{"formula": "orthorhombic SrZrO₃(001)/CsHgF₃(110) stack", "xc": "ML-r2SCAN+rVV10", "remark": "this method failed a lab check", "work of separation [J m⁻²]": 1.81}
{"formula": "intermetallic HfCu₈Co₃", "sg": "P-62m, no. 189", "xc": "ML-r²SCAN", "G [GPa]": 60}
{"formula": "junction between InₓGa₁₋ₓP (x = 0.25) and GaAs₁₋ₓSbₓ (x = 0.1875), (110) orientation, at the in-plane lattice constant of GaP", "xc": "ML-HSE06 + spin-orbit coupling", "remark": "this method failed a lab check", "barrier height for electrons going from In₀.₂₅Ga₀.₇₅P to GaAs₀.₈₁₂₅Sb₀.₁₈₇₅ [eV]": -0.22}
{"formula": "junction between LaGaₓSc₁₋ₓO₃ (x = 0.75) and LaScO₃, (001) orientation, at the in-plane lattice constant of BaSn₀.₅Ge₀.₅O₃", "xc": "an ML model of a dielectric-dependent hybrid + spin-orbit coupling", "remark": "this method failed a lab check", "barrier height for electrons going from LaGa₀.₇₅Sc₀.₂₅O₃ to LaScO₃ [eV]": -0.07}